Output of a DFT surrogate.

According to ML-r2SCAN meta-GGA, Zr4Fe6Co5Ag2 [P-3] has a plasma frequency of 2.67 eV.
At the ML-r2SCAN meta-GGA level, AgCoCuAl [#216] shows a plasma frequency of 5.01 eV.